Machine-learning estimates, not calculations

According to ML-HSE, the Y_Zr-P_O associate in m-ZrO2 has a binding energy of the complex for (P_O-Y_Zr)^{2+} from P_O^{3+} + Y_Zr^{1-} (> 0 is attractive) of 0.92 eV.

At the estimated HSE level, the Cu_i-Au_Si associate in c-Si shows a binding energy of the complex for neutral defects (> 0 is attractive) of 1.22 eV.